Properties predicted by machine learning for materials that may not exist (not first-principles results)

Within ML-r²SCAN, KC3O5Br4H in Cmcm is found to have an elastic constant C11 of 24 GPa.
Within ML-r²SCAN, CsRbCeF6 in P-31c is found to have an energy of the next same-spin conduction band above the lowest conduction band of 0.01 eV.